Neural-network predictions for real and hypothetical materials

Within ML-DFT-r2SCAN, SrAl₄ in I4/mmm is found to have a vibrational free energy (600 K) of -126 meV/atom.